At the ML-DFT (r2SCAN) level, orthorhombic Mn3 Rh4 Sc1 (Fmm2, no. 42) shows an absorption of a small sphere in water (700 to 1350 nm) of 4.29 μm²/μm³. At the ML-r²SCAN+rVV10 shifted to the HSE06 gap level, rhombohedral K2 O8 Pb1 Te2 (R-3m, no. 166) shows a direct absorption at 589 nm of 0.0 per μm. At the ML-DFT (r2SCAN) level, Sr6Zn5Al (Cmmm) shows a states at the Fermi level of 0.646 per eV per atom. At the ML-r²SCAN shifted to the HSE06 gap level, Na4PuW4O16 (I41/a) shows a direct absorption at 589 nm of 0.0 per μm.